Machine-learning estimates, not calculations

crystal	method	remark	interfacial work of separation [J m⁻²]
P4/mmm manganese aluminum (001) covered by Pm-3m scandium trialuminide (100)	ML-r2SCAN+rVV10	-	4.14
Pm-3m strontium zirconate (110) covered by Fm-3m calcium sulfide (100)	ML-r2SCAN+rVV10	-	0.81
Fm-3m magnesium oxide (100) covered by P4/nmm lead fluorobromide (001)	ML-r2SCAN+rVV10	-	0.32
I4/m Nb5Se4(100) on I41/amd TbVO4(100)	ML-r2SCAN+rVV10	this method failed a lab check: work of separation	0.59
Fm-3m nickel(100) covered by Fm-3m silver(111)	ML-r2SCAN+rVV10	-	3.13
platinum(001)/B-terminated dimolybdenum boride (001)	ML-r2SCAN+rVV10	this method has passed no lab check, and failed one on pairs that react	4.97
Fm-3m Yb(111) on Im-3m Mo(110)	ML-r2SCAN+rVV10	-	2.81
I-4 Zr3Te(110) on Pm-3m YB6(110)	ML-r2SCAN+rVV10	-	4.66